Rough figures, taken from calculations and perturbed at random

Task: estimate the approximate HSE06 result for the Sc_Si-Ti_Si pair in 4H-SiC.
Answer: binding energy for all-neutral constituents -0.04 eV

Task: estimate the approximate HSE06 result for the 1NN complex of a single Ga atom replacing Al with the Al vacancy in α-Al2O3 (remark: Ga_Al–v_Al can rearrange into a lower defect; v_Al can rearrange into a lower defect).
Answer: binding energy (positive if they attract) (Ga_Al(0) + v_Al(-2) → Ga_Al–v_Al(-2)) 0.12 eV

Q: What does approximate HSE06 give for Al on Zr's site next to Ta on Zr's site in monoclinic ZrO2?
A: The binding energy in the neutral charge state is 4.14 eV.